Estimated by a model fitted to DFT

ErSb(100) covered by HoRh(110); ML-r2SCAN+rVV10; work of interfacial separation 1.75 J/m²
Ru(0001) on a N-terminated Ta₂N(0001) substrate; ML-r2SCAN+rVV10 (remark: this method has passed no lab check, and failed one on pairs that react); work of separation (WoS) 2.92 J/m²
Cmcm Y3Ge4(001) on R-3m Y2C(0001); ML-r2SCAN+rVV10; work of interfacial separation 2.11 J/m²
tetragonal GeO₂(110) covered by FeSi(110); ML-r2SCAN+rVV10; work of interfacial separation 1.23 J/m²
Fm-3m Co2FeAl(111) on Pm-3m LuMg(111); ML-r2SCAN+rVV10; work of interfacial separation 3.68 J/m²
I4/mmm Pt2Si(101) on I4/mmm Ba2HfS4(110); ML-r2SCAN+rVV10 (remark: this method failed a lab check: work of separation); work of interfacial separation 1.13 J/m²
BaBiO₃(111) covered by Sc₃InN(110); ML-r2SCAN+rVV10 (remark: this method failed a lab check: work of separation); work of interfacial separation 4.31 J/m²
Pm-3m Ni3Si(111) on F-43m CuI(111)A; ML-r2SCAN+rVV10 (remark: this method failed a lab check: work of separation); work of interfacial separation 1.07 J/m²
Cu₂ZnGeTe₄(001) covered by ZrTe₃(001); ML-r2SCAN+rVV10 (remark: this method failed a lab check: work of separation); work of interfacial separation 0.33 J/m²
cubic GeTe(111) covered by rhombohedral Ga₂O₃(0001); ML-r2SCAN+rVV10; work of interfacial separation 0.74 J/m²
InSb(110) covered by MnIr(101); ML-r2SCAN+rVV10 (remark: this method failed a lab check: work of separation); work of interfacial separation 1.91 J/m²
Sc₅Ge₃(101̄0) covered by BaMoO₃(100); ML-r2SCAN+rVV10; work of interfacial separation 3 J/m²
BaNb₄O₆(001) covered by ThTe(110); ML-r2SCAN+rVV10; work of interfacial separation 1.7 J/m²
LaGaO₃(100) covered by Cr₅B₃(001); ML-r2SCAN+rVV10 (remark: this method failed a lab check: work of separation); work of interfacial separation 2.75 J/m²
Ti₃Al(0001) covered by TaN(101̄0) [P6̄m2]; ML-r2SCAN+rVV10; work of interfacial separation 3.83 J/m²
Cmcm NiB(110) on P6/mmm TaB2(0001); ML-r2SCAN+rVV10; work of interfacial separation 4.88 J/m²
ScPdSb(110) covered by IrO₂(100); ML-r2SCAN+rVV10 (remark: this method failed a lab check: work of separation); work of interfacial separation 3.28 J/m²
P6/mmm MgB2(10-11) on Pm-3m LaPb3(110); ML-r2SCAN+rVV10; work of interfacial separation 1.45 J/m²
Ir₂P(111) covered by NiSi₂(111); ML-r2SCAN+rVV10; work of interfacial separation 3.6 J/m²
Zr₅Te₄(100) covered by Rh(110); ML-r2SCAN+rVV10; work of interfacial separation 3.48 J/m²
YPd₃(111) covered by PdCu₃(111); ML-r2SCAN+rVV10; work of interfacial separation 3.17 J/m²
tetragonal PbTiO₃(100) covered by Be(101̄0); ML-r2SCAN+rVV10 (remark: this method failed a lab check: work of separation); work of interfacial separation 1.85 J/m²
CaNb₂O₄(100) covered by ScPt₃(110); ML-r2SCAN+rVV10 (remark: this method failed a lab check: work of separation); work of interfacial separation 2.21 J/m²
AgMg(110) on a LaAlO₃(101̄0) substrate; ML-r2SCAN+rVV10 (remark: this method failed a lab check: a work of adhesion's change between two substrates); work of separation (WoS) 0.94 J/m²
Fm-3m CaS(100) on R-3m RbSmSe2(10-14); ML-r2SCAN+rVV10; work of interfacial separation 0.47 J/m²
LaRh₂(111) covered by PrCd(110); ML-r2SCAN+rVV10; work of interfacial separation 2.44 J/m²
Pd(110) covered by Y₂BiO₂(001); ML-r2SCAN+rVV10; work of interfacial separation 3.62 J/m²
HoRh(110) covered by Fe(110); ML-r2SCAN+rVV10; work of interfacial separation 3.43 J/m²
Fm-3m Co2MnSi(110) on Fm-3m KH(110); ML-r2SCAN+rVV10 (remark: this method failed a lab check: work of separation); work of interfacial separation 1.25 J/m²
V₂O₅(001) covered by Nb₃B₄(101); ML-r2SCAN+rVV10 (remark: this method failed a lab check: work of separation); work of interfacial separation 3.03 J/m²
YSe(100) covered by Ti₂O(101̄0); ML-r2SCAN+rVV10; work of interfacial separation 2.11 J/m²
R-3m Bi(0001) on Cmcm Hf3AlN(001); ML-r2SCAN+rVV10; work of interfacial separation 1.4 J/m²